Estimates for ideal, clean interfaces

formula & functional & remark & ideal work of separation [J/m^2] \\
\hline
CuAu(101) on BaO-ended BaZrO3(001) (cubic perovskite structure) & ML-predicted r2SCAN+rVV10 & this method failed a lab check: a work of adhesion's change between two substrates & 0.78 \\
cubic Au(110)/rhombohedral RbErS$_2$(0001) junction & ML-predicted r2SCAN+rVV10 & this method failed a lab check: work of separation & 0.43 \\
orthorhombic PtSi(011)/orthorhombic RuSb$_2$(010) junction & ML-predicted r2SCAN+rVV10 & this method failed a lab check: work of separation & 1.91 \\
hexagonal Ru(10-11)/tetragonal Mo$_2$B(001) junction & ML-predicted r2SCAN+rVV10 & - & 6.14 \\
P63/mmc Ti(0001) on P4132 Mo3Al2C(100) & ML-predicted r2SCAN+rVV10 & - & 5.28 \\
cubic Pd(111)/trigonal CdAs$_2$O$_6$(10-10) junction & ML-predicted r2SCAN+rVV10 & this method failed a lab check: work of separation & 1.41 \\
tetragonal Mo$_3$B$_2$(100)/orthorhombic CaSO$_4$(010) junction & ML-predicted r2SCAN+rVV10 & this method failed a lab check: work of separation & 0.86 \\
trigonal Ta$_2$C(0001)/cubic TiC(100) junction & ML-predicted r2SCAN+rVV10 & - & 4.41 \\
tetragonal Ba$_2$OTe(001)/tetragonal LaOBr(001) junction & ML-predicted r2SCAN+rVV10 & - & 0.24 \\
Pm-3m TbMg(111) on P42/mnm IrO2(101) & ML-predicted r2SCAN+rVV10 & - & 5.27 \\
cubic PaIr$_3$(110)/cubic Th(100) junction & ML-predicted r2SCAN+rVV10 & - & 4.92 \\
cubic LaS(100)/hexagonal Zr$_5$Al$_3$C(10-10) junction & ML-predicted r2SCAN+rVV10 & - & 1.5 \\